Calculated results with some random noise added

Crystal  Symmetry  Case  Method  Remark  Result
baddeleyite-type HfO2  -  C on O's site next to N on O's site  approximate HSE06  a level of C_O–N_O may be missing  binding energy for all-neutral constituents 3.06 eV
C  Fd-3m  Al_C-As_C complex  approximate HSE06  -  charge-neutral pair binding energy 3.61 eV
α-Al2O3  -  complex of Ge replacing an Al atom and a Zn_Al substitution  approximate HSE06  some electrons of Ge_Al–Zn_Al(-4) may be the host's own; Ge_Al–Zn_Al(-4) may not be converged; some electrons of Ge_Al(-3) may be the host's own  binding energy (positive if they attract) (Fermi level at the conduction band's bottom) -0.53 eV
diamond cubic Si  -  Zn on Si's site next to interstitial Co  approximate HSE06  -  equilibrium binding energy at mid-gap 1.39 eV